Approximate values: calculated results with some random noise added.

The table lists the approximate HSE06 hybrid DFT (-1/-2) charge transition level below the CBM for the V_Al–V_O pair in rhombohedral lanthanum aluminium oxide (R-3c) as about 0.98 eV.
Approximate HSE06 with spin–orbit coupling electron injection barrier shift for a-Ni0.50Si0.50/Si interface model 4 with As_Si in plane 2 (site 3, 4 Si in the first shell): -0.59 eV.
For the AlAs/GaAs(001) heterojunction with an interfacial Te_As defect (1.56×10¹⁴/cm²), the approximate r2SCAN meta-GGA site energy when replacing arsenic in the interior of AlAs, with the main interface site taken as zero is about 0.02 eV.
For the cubic PrMg(111)/InSe(0001) (P63/mmc) interface (remark: this method failed a lab check: a barrier's change between two metals on one substrate; 4f levels left out), the Schottky barrier to the conduction band at the approximate r2SCAN+rVV10 with HSE06 band edges level of theory is 0.44 eV.
Within the approximate PBE0 approximation, the (-1/-3) charge transition level above the VBM for the C_O–F_i pair in monoclinic zirconium(IV) oxide (P21/c) (remark: C_O–F_i(-1) can rearrange into a lower defect; the host may rearrange around C_O–F_i(-1); C_O–F_i can rearrange into a lower defect) takes the value about 4.38 eV.
If you need the three-dimensional migration energy for diffusion of interstitial S in yttrium sesquioxide (Ia-3, bixbyite, q=-2) (remark: In r2SCAN a form with the displaced host atom further from the guest, or the host further rearranged, lies up to 1.1 eV below the lowest compact form), approximate HSE06 hybrid DFT gives about 1.43 eV.
For Se for Si in plane 1 (site 1, with 4 Si as neighbours) at a contact of amorphous Pt0.50Si0.50 on Si, sample 1, we find the approximate r2SCAN (VASP, relaxed) electron injection barrier shift to be about -0.42 eV.
Approximate r2SCAN meta-GGA puts the (-1/-2) charge transition level above the VBM for F on C's site next to vanadium (V, which isn't a vacancy) on Si's site in 4H-SiC (P63mc) (remark: at or just beyond a band edge in HSE06) at 2.68 eV.
Applied to diffusion of interstitial Br in zinc monoxide (P63mc, wurtzite, q=+1) (remark: In r2SCAN a form with the displaced host atom further from the guest, or the host further rearranged, lies up to 0.2 eV below the lowest compact form), approximate r2SCAN meta-GGA gives the upper limit on E_mig for 3D diffusion as 0.58 eV.
The approximate HSE06 hybrid DFT prediction for the VBM of Si0.5Ge0.5 relative to Si of the interface between the Si0.5Ge0.5 film and the Si(111) substrate (remark: the alloy is an ordered stand-in) is 0.43 eV.
Within the approximate HSE06 hybrid DFT approximation, the association energy (positive = bound) for neutral pair from neutral constituents for the Al_Si–Zn_Si pair in diamond cubic elemental silicon (Fd-3m) takes the value 1.42 eV.
The association energy (positive = bound) for neutral pair from neutral constituents that approximate HSE06 hybrid DFT assigns to the N_O–V_Sc pair in bixbyite scandium sesquioxide is 4.37 eV.
With the approximate r2SCAN meta-GGA functional, the segregation free energy at grain boundaries (ΔF_seg) for Mo in Au at 900 K works out to about -0.3 eV.
The predicted CBM of SnS2 relative to ZrNCl for a vertical SnS2/ZrNCl heterostructure of monolayers, using approximate r2SCAN+rVV10 with HSE06 band edges, is -0.6 eV.
The approximate HSE06 hybrid DFT result for the association energy (positive = bound) for neutral pair from neutral constituents of the Hf_La–H_i pair in hexagonal lanthanum sesquioxide (P-3m1) (remark: a level of Hf_La(0) may be missing) is 3.58 eV.
[approximate r2SCAN+rVV10] The ideal work of separation (unrelaxed) for monolayer SnS supported on Pt(100) (remark: the sheet didn't stay whole) is 2.8 J m-2.
As for the N_O–V_Al pair in sapphire (aluminum(III) oxide) (remark: N_O–v_Al can rearrange into a lower defect), the (-1/-3) charge transition level above the VBM with approximate r2SCAN meta-GGA comes out at about 2.58 eV.
